Approximate values from a learned model for known or invented materials (not calculations):

## Nb3La3GeC7 (0 1 -1) surface (P1)
ML-r2SCAN+rVV10 results
E_vac − EF: 3.17 eV

## YTh31 (Cm), (30-2) surface
ML-DFT (r2SCAN) results
E_vac − EF: 3.44 eV

## PtZn (P63/mmc), (10-10) surface
ML-RPBE results
E_vac − EF: 4.41 eV

## Hf5ZrN5 (C2/m), (201) surface
ML-DFT (r2SCAN) results
E_vac − EF: 2.89 eV

## Ir5Ca2B4 (1 1 1) surface (Fmmm)
ML-DFT (r2SCAN) results
E_vac − EF: 3.73 eV

## In2Pd2Ni2ZrHf (1 1 2) surface (P-4m2)
ML-DFT (r2SCAN) results
E_vac − EF: 4.19 eV

## V3W4Co4 (C2/m), (80-1) surface
ML-DFT (r2SCAN) results
E_vac − EF: 4.67 eV

## ZnAgRhLa2 (1 0 -1) surface (P21/m)
ML-DFT (r2SCAN) results
E_vac − EF: 2.85 eV